At the ML-PBEsol + spin-orbit coupling level, the Ca-Hg compound CaHg (Pm-3m) shows an electrical resistivity at 300 K of 13.7 μΩ cm.

According to ML-PBEsol, Ca2Ta2IrN3 (calcium tantalum iridium nitride) (I-4c2) has an electrical resistivity at 300 K of 29.3 μΩ cm.

According to ML-r²SCAN, the Er-Hg-Tl compound ErHgTl (P6_3mc) has an electrical resistivity at 300 K of 39.5 μΩ cm.

According to ML-PBEsol + spin-orbit coupling, CoS2 (P-3m1) has an electrical resistivity at 300 K of 36.6 μΩ cm.

At the ML-r²SCAN level, the La-Bi-Ga compound La3BiGa (Pm-3m) shows an electrical resistivity at 300 K of 101 μΩ cm.

According to ML-r²SCAN, MoPt5 (P6/mmm) has an electrical resistivity at 300 K of 28.3 μΩ cm.

According to ML-PBEsol + spin-orbit coupling, Y6TeRhO (Pnma) has an electrical resistivity at 300 K of 177 μΩ cm.

At the ML-r²SCAN level, LuAgSb2 (P4/nmm) shows an electrical resistivity at 300 K of 21.5 μΩ cm.

At the ML-r²SCAN level, Sc2SiS (Cmcm) shows an electrical resistivity at 300 K of 35.6 μΩ cm.

According to ML-r²SCAN, Sc3FeC3 (Cmcm) has an electrical resistivity at 300 K of 65 μΩ cm.

At the ML-r²SCAN level, the Ga-Pt-Be compound GaPtBe (Cmcm) shows an electrical resistivity at 300 K of 12.9 μΩ cm.

At the ML-r²SCAN level, Y3ThGe3 (P-3) shows an electrical resistivity at 300 K of 146 μΩ cm.

At the ML-PBEsol level, the Y-Cu-Ga compound YCu8Ga4 (I4/mmm) shows an electrical resistivity at 300 K of 14.8 μΩ cm.

At the ML-r²SCAN level, the Mn-Au compound Mn2Au3 (Pmmn) shows an electrical resistivity at 300 K of 12.2 μΩ cm.

At the ML-r²SCAN level, the La-Mg-Ga compound La4MgGa (Pm) shows an electrical resistivity at 300 K of 214 μΩ cm.

According to ML-PBEsol, Y3As2Se (Immm) has an electrical resistivity at 300 K of 15.8 μΩ cm.

According to ML-r²SCAN, the Er-Sc-In compound ErScIn (Fd-3m) has an electrical resistivity at 300 K of 62 μΩ cm.

According to ML-PBEsol + spin-orbit coupling, the Zr-Zn-Al compound Zr2ZnAl3 (Cmmm) has an electrical resistivity at 300 K of 16.0 μΩ cm.

At the ML-r²SCAN level, Hf3AlC2 (Pmmm) shows an electrical resistivity at 300 K of 21.9 μΩ cm.

According to ML-r²SCAN, Hf8Zr3SiC4 (Pmm2) has an electrical resistivity at 300 K of 55 μΩ cm.

At the ML-PBEsol + spin-orbit coupling level, the Pt-Ag compound Pt3Ag5 (R-3m) shows an electrical resistivity at 300 K of 3.90 μΩ cm.

At the ML-PBEsol + spin-orbit coupling level, Zr4ScBiSb2 (zirconium scandium bismuth antimonide) (C2/m) shows an electrical resistivity at 300 K of 60 μΩ cm.

At the ML-PBEsol level, Ru3As (ruthenium arsenide) (Pnma) shows an electrical resistivity at 300 K of 81 μΩ cm.

According to ML-r²SCAN, V3Cu9O4 (vanadium copper oxide) (Pnma) has an electrical resistivity at 300 K of 69 μΩ cm.